Surrogate-model predictions

| Formula | Symmetry | System | Functional | Result |
|---|---|---|---|---|
| alpha-Al2O3 | - | substitutional W impurity at the Al site next to a substitutional Ga impurity at the O site | ML-DFT-HSE06 | pair binding energy (Ga_O^- + W_Al^+ → (Ga_O–W_Al)^0, positive means attraction) 2.39 eV |
| ZB GaAs | - | substitutional Y impurity at the Ga site next to a substitutional P impurity at the As site | ML-DFT-HSE06 | pair binding energy (Fermi level at the conduction band minimum, positive means attraction) 0.15 eV |
| 4H-SiC | P63mc | substitutional vanadium impurity at the Si site next to a substitutional vanadium impurity at the Si site | ML-estimated DFT-HSE06 | pair binding energy (vanadium_Si^- + vanadium_Si^0 → (vanadium_Si–vanadium_Si)^-, positive means attraction) 0.41 eV |
| beta-Ga2O3 | C2/m | substitutional Ge impurity at the Ga site next to a substitutional Cd impurity at the Ga site | estimated DFT-HSE06 | pair binding energy (Cd_Ga^+ + Ge_Ga^+ → (Cd_Ga–Ge_Ga)^2+, positive means attraction) -0.14 eV |
| 2H-MoS2 | P63/mmc | B on Mo's site next to Ca on Mo's site | ML-estimated DFT-HSE06 | pair binding energy (neutral defects, positive means attraction) 1.62 eV |
| zincblende ZnSe | - | Co interstitial next to a substitutional B impurity at the Zn site | ML-DFT-HSE06 | pair binding energy (Fermi level in the middle of the gap, positive means attraction) -0.1 eV |
| diamond-cubic Ge | Fd-3m | Li interstitial next to a Fe interstitial | estimated DFT-HSE06 | pair binding energy (Fermi level in the middle of the gap, positive means attraction) 0.09 eV |
| monoclinic ZrO2 | - | Be interstitial next to a substitutional Ti impurity at the Zr site | ML-estimated DFT-HSE06 | pair binding energy (Ti_Zr^0 + Be_i^2+ → (Ti_Zr–Be_i)^2+, positive means attraction) 0.41 eV |
| cubic Y2O3 | Ia-3 | substitutional N impurity at the O site next to a substitutional Ba impurity at the Y site | ML-estimated DFT-HSE06 | pair binding energy (Ba_Y^0 + N_O^4+ → (Ba_Y–N_O)^4+, positive means attraction) 1.3 eV |
| CuAu-I ordered InGaAs2 | P-4m2 | Si on Ga's site next to Y on Ga's site, an ordered alloy | surrogate DFT-HSE06 | pair binding energy (Si_Ga^+ + Y_Ga^0 → (Si_Ga–Y_Ga)^+, positive means attraction) 0.06 eV |
| β-Si3N4 | P63/m | C on Si's site next to C on Si's site | estimated DFT-HSE06 | pair binding energy (Fermi level in the middle of the gap, positive means attraction) 0.48 eV |
| HfSiO4 | I41/amd | Nb on Si's site next to Ta on Si's site | ML-DFT-HSE06 | pair binding energy (Nb_Si^- + Ta_Si^- → (Nb_Si–Ta_Si)^2-, positive means attraction) 0.73 eV |
| 2H-WSe2 | - | Li interstitial next to a substitutional Mg impurity at the W site | ML-estimated DFT-HSE06 | pair binding energy (Fermi level at the valence band maximum, positive means attraction) 0.33 eV |
| fluorite CaF2 | - | substitutional Zn impurity at the Ca site next to a substitutional Cl impurity at the F site | ML-predicted DFT-HSE06 | pair binding energy (Cl_F^2+ + Zn_Ca^+ → (Cl_F–Zn_Ca)^3+, positive means attraction) 0.49 eV |
| diamond cubic Si | Fd-3m | Ag on Si's site next to Se on Si's site | ML-DFT-HSE06 | pair binding energy (Ag_Si^0 + Se_Si^+ → (Ag_Si–Se_Si)^+, positive means attraction) 1.76 eV |
| anatase TiO2 | I41/amd | Ga on Ti's site next to N on O's site | ML-estimated DFT-HSE06 | pair binding energy (neutral defects, positive means attraction) 1.69 eV |
| zincblende BN | - | substitutional La impurity at the B site next to a substitutional Ga impurity at the N site | ML-predicted DFT-HSE06 | pair binding energy (Ga_N^- + La_B^0 → (Ga_N–La_B)^-, positive means attraction) 1.05 eV |
| alpha-SnO | - | substitutional Hf impurity at the Sn site next to a substitutional F impurity at the O site | ML-DFT-HSE06 | pair binding energy (Fermi level at the valence band maximum, positive means attraction) 0 eV |
| cubic In2O3 | - | substitutional Sc impurity at the In site next to a substitutional F impurity at the O site | ML-estimated DFT-HSE06 | pair binding energy (F_O^+ + Sc_In^0 → (F_O–Sc_In)^+, positive means attraction) 0.12 eV |
| rutile SnO2 | P42/mnm | Cl on O's site next to Zn on Sn's site | ML-estimated DFT-HSE06 | pair binding energy (Fermi level at the conduction band minimum, positive means attraction) 1.87 eV |
| alpha-quartz SiO2 | P3221 | C on O's site next to interstitial vanadium (V, which isn't a vacancy) | ML-DFT-HSE06 | pair binding energy (neutral defects, positive means attraction) 4.22 eV |
| 2H-WS2 | P63/mmc | substitutional Re impurity at the W site next to a substitutional P impurity at the W site | ML-predicted DFT-HSE06 | pair binding energy (Fermi level at the conduction band minimum, positive means attraction) -0.07 eV |
| wurtzite GaN | P63mc | Cl on N's site next to P on Ga's site | ML-estimated DFT-HSE06 | pair binding energy (Cl_N^0 + P_Ga^0 → (Cl_N–P_Ga)^0, positive means attraction) 1.28 eV |
| tetragonal SrTiO3 | - | substitutional Sc impurity at the Sr site next to a substitutional Ge impurity at the Sr site | surrogate DFT-HSE06 | pair binding energy (neutral defects, positive means attraction) 0.08 eV |
| HfZrO4 | Pc | native Hf interstitial next to a Cu interstitial, an ordered alloy | surrogate DFT-HSE06 | pair binding energy (Cu_i^- + Hf_i^- → (Cu_i–Hf_i)^2-, positive means attraction) 0.85 eV |
| cuprite (Cu2O) | - | substitutional Sc impurity at the Cu site next to a substitutional Be impurity at the Cu site | surrogate DFT-HSE06 | pair binding energy (Be_Cu^0 + Sc_Cu^+ → (Be_Cu–Sc_Cu)^+, positive means attraction) 0.46 eV |
| zincblende InP | F-43m | O interstitial next to a substitutional Sc impurity at the In site | surrogate DFT-HSE06 | pair binding energy (neutral defects, positive means attraction) 0.38 eV |
| zinc-blende GaSb | F-43m | In on Ga's site next to Zn on Ga's site | surrogate DFT-HSE06 | pair binding energy (In_Ga^0 + Zn_Ga^- → (In_Ga–Zn_Ga)^-, positive means attraction) -0.02 eV |
| 3C-GaP | - | substitutional Si impurity at the Ga site next to a substitutional Se impurity at the P site | ML-estimated DFT-HSE06 | pair binding energy (Fermi level in the middle of the gap, positive means attraction) -0.62 eV |
| rutile GeO2 | P42/mnm | Mn interstitial next to a substitutional As impurity at the O site | ML-DFT-HSE06 | pair binding energy (Fermi level at the valence band maximum, positive means attraction) -3.28 eV |
| monoclinic HfO2 | P21/c | substitutional Sn impurity at the Hf site next to a substitutional Li impurity at the Hf site | ML-DFT-HSE06 | pair binding energy (neutral defects, positive means attraction) 0.25 eV |
| zincblende ZnS | - | substitutional Zr impurity at the Zn site next to a substitutional Sc impurity at the Zn site | ML-DFT-HSE06 | pair binding energy (neutral defects, positive means attraction) 0.43 eV |